Wherever a method is named below, the value is a machine-learned estimate of what it would give, not a calculation or measurement. Some random noise has been added.

With surrogate HSE06, the defect binding energy (pair and separate parts all uncharged, positive means bound) for the Ti vacancy adjacent to substitutional Be on the Ti site in tetragonal SrTiO3 is about -0.2 eV.
For Ru occupying one Ga site immediately neighbouring In occupying one Ga site in wurtzite GaN (remark: all defects neutral), we find the surrogate HSE06 binding energy to be 0.7 eV.
Here the binding energy (neutral pair relative to its separate neutral parts, positive if bound) for the first-neighbour pair formed by substitutional La on the Ge site and a single Br atom replacing O in rutile GeO2 is given by surrogate HSE06 as 3.34 eV.
This section concerns BAs with the Ru_B substitutional defect sitting right next to interstitial Pt, whose pair binding energy (neutral charge states, negative if unbound) in surrogate HSE06 is 1.9 eV.
Surrogate HSE06 | the nearest-neighbour configuration of substitutional O on the Se site and one Si atom in place of a host Mo atom in monolayer MoSe2 | pair binding strength (energy by which the neutral pair lies below its separate neutral constituents) | 0.39 eV
Method: surrogate HSE06; property: pair binding energy (neutral charge states, negative if unbound); structure: the nearest-neighbour configuration of a single F atom replacing S and an extra H atom on the monolayer in monolayer MoS2; value: 1.11 eV.
